Cu2NaF8 [P4/m]; ML-r2SCAN; cohesive energy with spin-orbit coupling 3.24 eV/atom
CuRhTe4 [P2/m]; ML-r2SCAN; cohesive energy with spin-orbit coupling 3.14 eV/atom
Ca5Zr2Zn6Au7 [P-43m]; ML-r2SCAN; cohesive energy with spin-orbit coupling 3.32 eV/atom
V5Nb3 [Pmm2]; ML-r2SCAN; cohesive energy with spin-orbit coupling 5.24 eV/atom
Hf8PdCu3 [P4/mmm]; ML-r2SCAN; cohesive energy with spin-orbit coupling 5.57 eV/atom
Ta4Pt5Ge5 [I-4]; ML-r2SCAN; cohesive energy with spin-orbit coupling 5.92 eV/atom
BrSiF6 [P-1]; ML-r2SCAN; cohesive energy with spin-orbit coupling 3.86 eV/atom
ScVBi [P63mc]; ML-r2SCAN; cohesive energy with spin-orbit coupling 3.76 eV/atom